All results below come from a machine-learned surrogate that estimates what the named method would give; none is a calculation or measurement. Some random noise has been added.

For an extra Fe atom between lattice sites at the Si(001) face beneath a layer of HfGe₂ (C49) (remark: an idealized interface), we find the estimated r2SCAN segregation energy to be -2.35 eV.
For a system consisting of a single Cl interstitial sitting between the Co (hcp) film and the Si(001) surface (remark: an idealized interface), the estimated r2SCAN interfacial dopant segregation energy is -3.1 eV.
This section concerns the H_i defect at the interface that Ge(110) forms with Ti₅Si₃ (Mn5Si3 type) (remark: an idealized interface), whose segregation energy (dopant energy at the best interface site minus that inside the semiconductor) in estimated r2SCAN is -1.9 eV.
If estimated r2SCAN is used for an interstitial Zn atom at the interface between Ti₃Rh₅ and SiGe(001) (remark: an idealized interface), the resulting segregation energy is -3.02 eV.
Evaluating the dopant segregation energy for one N atom in an interstitial position at the TaPt₂/Si(001) interface (remark: an idealized interface) with estimated r2SCAN gives about -2.16 eV.
For the Hf interstitial at the interface that Si(001) forms with RhSb (relaxed from COD 9009911) (remark: an idealized interface), the segregation energy (best interface site versus semiconductor bulk, negative values favour pile-up) expected from estimated r2SCAN is -3.0 eV.
